These calculated values have been blurred a little, so none is exact

| crystal | symmetry | case | functional | result |
|---|---|---|---|---|
| 2H-tungsten diselenide | P63/mmc, No. 194 | defect pair of Ta incorporated on the W sublattice and a W vacancy defect | approximate HSE06 | binding energy of the complex (energy released on pairing) for (Ta_W–v_W)⁰ from Ta_W⁻ + v_W⁰ + h⁺ 0.72 eV |
| magnesia | - | defect pair of Al incorporated on the Mg sublattice and a Mg vacancy defect | approximate HSE06 | transition level ε(2+/+) measured down from the CBM 6.52 eV |